Zn substituting for Cu (Zn_Cu) in CuErS2 (#62) (at the chemical potential limit most favorable to the defect) was studied in ML-r2SCAN with HSE06 band edges (remark: further charges may be stable), where its formation energy ΔEf with the Fermi level at the center of the bandgap equals 0.75 eV.
Within ML-r2SCAN with HSE06 band edges, a Br interstitial defect (Br_i) in barite (BaSO4) (at the chemical potential limit most favorable to the defect) (remark: further charges may be stable) is found to have a formation energy ΔEf with the Fermi level at the center of the bandgap of 3.22 eV.
F substituting for Te (F_Te) in IrSbTe (#198) (at the chemical potential limit most favorable to the defect) was studied in ML-r2SCAN with HSE06 band edges (remark: further charges may be stable), where its formation energy ΔEf with the Fermi level at the center of the bandgap equals 2.17 eV.
A vacancy on the Bi sublattice (V_Bi) in BiMgSr2Sb (#36) (at the chemical potential limit most favorable to the defect) was studied in ML-r2SCAN+rVV10 with HSE06 band edges (remark: further charges may be stable), where its formation energy ΔEf with the Fermi level at the center of the bandgap equals 1.26 eV.
S vacancy in ScIn5S9 (P63cm) (in the growth that favours it most) was studied in ML-r2SCAN+rVV10 with HSE06 band edges (remark: further charges may be stable), where its formation energy ΔEf with the Fermi level at the center of the bandgap equals 0.13 eV.
Within ML-r2SCAN with HSE06 band edges, Se on S's site in LaTmS3 (P21/m) (in the growth that favours it most) (remark: further charges may be stable) is found to have a formation energy ΔEf with the Fermi level at the center of the bandgap of 0.17 eV.
Within ML-r2SCAN with HSE06 band edges, Nd substituting for Ca (Nd_Ca) in MgCaGe (#62) (at the chemical potential limit most favorable to the defect) (remark: further charges may be stable) is found to have a formation energy ΔEf with the Fermi level at the center of the bandgap of 0.32 eV.
Within an ML model of the study of a defect (r2SCAN, against HSE06's band edges), interstitial O in Ga4ZrO8 (C2/m) (remark: further charges may be stable) is found to have a mid-gap defect formation energy in the most favourable chemical-potential limit of 2.73 eV.
F substituting for S (F_S) in Ir2S3 (#60) (at the chemical potential limit most favorable to the defect) was studied in ML-r2SCAN with HSE06 band edges (remark: further charges may be stable), where its formation energy ΔEf with the Fermi level at the center of the bandgap equals 1.65 eV.
Within ML-r2SCAN+rVV10 with HSE06 band edges, Zr on La's site in La3Cu3Bi4 (I-43d) (in the growth that favours it most) (remark: further charges may be stable) is found to have a formation energy ΔEf with the Fermi level at the center of the bandgap of 1.06 eV.
Within ML-r2SCAN with HSE06 band edges, a vacancy on the Se sublattice (v_Se) in VBi25Se40 (#5) (at the chemical potential limit most favorable to the defect) (remark: further charges may be stable) is found to have a formation energy ΔEf with the Fermi level at the center of the bandgap of 0.23 eV.
Zr substituting for Nb (Zr_Nb) in NbCu2KSe4 (#40) (at the chemical potential limit most favorable to the defect) was studied in ML-r2SCAN+rVV10 with HSE06 band edges (remark: further charges may be stable), where its formation energy ΔEf with the Fermi level at the center of the bandgap equals 0.48 eV.
Mg on Ta's site in LaTaO4 (P21/c) (in the growth that favours it most) was studied in ML-r2SCAN with HSE06 band edges (remark: further charges may be stable), where its formation energy ΔEf with the Fermi level at the center of the bandgap equals 0.97 eV.
Zr substituting for Ca (Zr_Ca) in Ca2Si (#62) (at the chemical potential limit most favorable to the defect) was studied in ML-r2SCAN with HSE06 band edges (remark: further charges may be stable), where its formation energy ΔEf with the Fermi level at the center of the bandgap equals 0.67 eV.
A Cl interstitial defect (Cl_i) in ZnMg5O6 (#12) was studied in an ML model of the study of a defect (r2SCAN, against HSE06's band edges) (remark: further charges may be stable), where its mid-gap defect formation energy in the most favourable chemical-potential limit equals 8.21 eV.
La substituting for Ba (La_Ba) in WBaSr2O6 (#14) (at the chemical potential limit most favorable to the defect) was studied in ML-r2SCAN with HSE06 band edges (remark: further charges may be stable), where its formation energy ΔEf with the Fermi level at the center of the bandgap equals -1.29 eV.